Predictions of a model fitted to DFT for possibly hypothetical materials:

1. Sc7Te in Cmcm: ML-DFT-r2SCAN longitudinal speed of sound 5.41 km s⁻¹
2. As3Rb in No. 44: ML-DFT-r2SCAN longitudinal speed of sound 2.62 km s⁻¹
3. AlMoP4W in No. 44: ML-DFT-r2SCAN longitudinal speed of sound 6.80 km s⁻¹
4. Cu3(P2O7)2 in P21/c: ML-DFT-r2SCAN longitudinal speed of sound 5.11 km s⁻¹
5. AgMg3Zn in No. 167: ML-DFT-r2SCAN longitudinal speed of sound 4.67 km s⁻¹
6. CLa2Re in No. 127: ML-DFT-r2SCAN longitudinal speed of sound 3.70 km s⁻¹
7. Au3Ca2Ni4Sb2 in No. 65: ML-DFT-r2SCAN longitudinal speed of sound 3.86 km s⁻¹
8. Au2IrS7Zr5 in No. 111: ML-DFT-r2SCAN longitudinal speed of sound 4.66 km s⁻¹
9. Ti2Rh6Sb in Fm-3m: ML-DFT-r2SCAN longitudinal speed of sound 5.79 km s⁻¹
10. ScCo2B4 in Immm: ML-DFT-r2SCAN longitudinal speed of sound 9.24 km s⁻¹
11. Au3Te4Ti in No. 215: ML-DFT-r2SCAN longitudinal speed of sound 2.46 km s⁻¹
12. CFe12Pt3Sn4 in No. 150: ML-DFT-r2SCAN longitudinal speed of sound 4.48 km s⁻¹